# Output of a DFT surrogate for materials that may not exist (not first-principles results)

With ML-r2SCAN, we obtain for tetragonal ScNi₂Ir in P4/mmm, #123 a solar absorptance of an opaque sample of 38.8 %. With ML-r2SCAN, we obtain for orthorhombic LaYPdRu in Amm2, #38 a solar absorptance of an opaque sample of 41.7 %. With ML-r2SCAN, we obtain for hexagonal NbCr₂B₆ in P6/mmm, #191 a solar absorptance of an opaque sample of 40.6 %. Calculations on orthorhombic Nb₂Re₄B₃Mo₃ in Cmcm, #63 with ML-r2SCAN yield a solar absorptance of an opaque sample of 39.5 %. With ML-r2SCAN, we obtain for hexagonal Ca₅P₃ in P6₃/mcm, #193 a solar absorptance of an opaque sample of 69.8 %. With ML-r2SCAN, we obtain for hexagonal Ca₅Hf₂Zr₃Ag₉Ir₆ in P6̄2m, #189 a solar absorptance of an opaque sample of 41.8 %. Calculations on ZrPd2Cu in P4/mmm with ML-r2SCAN yield a solar absorptance of an opaque sample of 47.1 %. With ML-r2SCAN, we obtain for monoclinic LaTe₂As in Cm, #8 a solar absorptance of an opaque sample of 55.5 %. With ML-r2SCAN, we obtain for orthorhombic PdPt₈In₂ in Immm, #71 a solar absorptance of an opaque sample of 30.8 %. Calculations on monoclinic Li₅Ru₆In in Pm, #6 with ML-r2SCAN yield a solar absorptance of an opaque sample of 37.1 %. Calculations on Sr19Ga7Ag28Ge21Rh2 in P1 with ML-r2SCAN yield a solar absorptance of an opaque sample of 45.7 %. With ML-r2SCAN, we obtain for triclinic Sr₂Ni₈B₂P₄Au in P1, #1 a solar absorptance of an opaque sample of 44.9 %. With ML-r2SCAN, we obtain for rhombohedral Y₃Pd₇Ag₂ in R3̄m, #166 a solar absorptance of an opaque sample of 37.7 %. With ML-r2SCAN, we obtain for tetragonal SmMg₁₄NiBiSb₂ in I4/mmm, #139 a solar absorptance of an opaque sample of 35.0 %. Calculations on tetragonal Co₂RhGa₄ in I4/mmm, #139 with ML-r2SCAN yield a solar absorptance of an opaque sample of 42.5 %. With ML-r2SCAN, we obtain for YbCuCr2O8 in I212121 a solar absorptance of an opaque sample of 79.9 %. With ML-r2SCAN, we obtain for hexagonal Pt₂GaAl₃ in P6̄m2, #187 a solar absorptance of an opaque sample of 30.8 %. Calculations on orthorhombic Ca₈TiGeSb₇Rh₇ in Cmcm, #63 with ML-r2SCAN yield a solar absorptance of an opaque sample of 51.5 %. With ML-r2SCAN, we obtain for tetragonal Y₃Pt₂ in P4/mbm, #127 a solar absorptance of an opaque sample of 40.8 %. With ML-r2SCAN, we obtain for HoZr3C2 in P6/mmm a solar absorptance of an opaque sample of 51.8 %. With ML-r2SCAN, we obtain for SrNi2Cu2 in I4/mmm a solar absorptance of an opaque sample of 41.9 %. Calculations on Mg6ZnGa in P4/mmm with ML-r2SCAN yield a solar absorptance of an opaque sample of 14.5 %. With ML-r2SCAN, we obtain for orthorhombic Fe₂GaB in Cmcm, #63 a solar absorptance of an opaque sample of 47.0 %. With ML-r2SCAN, we obtain for cubic Zn₃Cu in Fm3̄m, #225 a solar absorptance of an opaque sample of 19.5 %. Calculations on monoclinic AgGa₉Al₂ in C2/m, #12 with ML-r2SCAN yield a solar absorptance of an opaque sample of 14.7 %. Calculations on orthorhombic Cu₃Na₂Au₃ in Immm, #71 with ML-r2SCAN yield a solar absorptance of an opaque sample of 28.5 %. Calculations on hexagonal ZrP₃ in P6₃/mmc, #194 with ML-r2SCAN yield a solar absorptance of an opaque sample of 51.2 %. With ML-r2SCAN, we obtain for orthorhombic LaPdGeSi in Cmcm, #63 a solar absorptance of an opaque sample of 45.5 %. With ML-r2SCAN, we obtain for orthorhombic Ir₂YB in Imm2, #44 a solar absorptance of an opaque sample of 43.6 %. With ML-r2SCAN, we obtain for W2RhAu in Pmmm a solar absorptance of an opaque sample of 36.0 %. Calculations on orthorhombic Sc₃Pt₄Ge₄ in Immm, #71 with ML-r2SCAN yield a solar absorptance of an opaque sample of 50.5 %. With ML-r2SCAN, we obtain for tetragonal Ge₄Ga₅Al in P4/m, #83 a solar absorptance of an opaque sample of 28.9 %.